Estimates for ideal, clean interfaces

Formula; Theory; Remark; Ideal work of separation [J m⁻²]
C2/c Pd5B2(100) on P63/mmc CuAlO2(11-20); surrogate r2SCAN+rVV10; this method failed a lab check: work of separation; 1.58
film of dicobalt boride (211) on AgScO2 (01-12); surrogate r2SCAN+rVV10; this method failed a lab check: work of separation; 1.83
film of tungsten carbide (11-20) on titanium aluminide (101); surrogate r2SCAN+rVV10; -; 5.42
film of Rb2HgO2 (001) on tetragonal barium titanate (110); surrogate r2SCAN+rVV10; -; 0.34
P213 PtAl(110) on F-43m ZnS(110); surrogate r2SCAN+rVV10; this method failed a lab check: work of separation; 1.33
tantalum pentoxide (111) (B-type pentoxide structure)–lithium (110) interface; surrogate r2SCAN+rVV10; this method failed a lab check: a work of adhesion's change between two substrates; 1.87
film of SnF3 (100) on KNdS2 (10-14); surrogate r2SCAN+rVV10; -; 0.59
film of titanium diboride (10-11) on strontium chloride (110); surrogate r2SCAN+rVV10; this method failed a lab check: work of separation; 0.55
R32 Ni3S2(10-11) on Pa-3 RuS2(100); surrogate r2SCAN+rVV10; this method failed a lab check: work of separation; 1.76
film of TiRe (100) on YGe (111); surrogate r2SCAN+rVV10; -; 3.42
Cmcm CrB(010) on P4/nmm BiOCl(001); surrogate r2SCAN+rVV10; this method failed a lab check: work of separation; 0.92
film of Sr4P2O (001) on rubidium bromide (100); surrogate r2SCAN+rVV10; -; 0.65
P63/mmc Zr(10-10) on R-3m BaSiF6(11-20); surrogate r2SCAN+rVV10; this method failed a lab check: work of separation; 0.73
film of gold (100) on AlInP2 (100) [zincblende (110)]; surrogate r2SCAN+rVV10; this method failed a lab check: work of separation; 1.69
Pnma Ni2Si(001) on I4/mmm NbPd3(101); surrogate r2SCAN+rVV10; -; 4.85
film of niobium phosphide (103) on silver (100); surrogate r2SCAN+rVV10; -; 1.91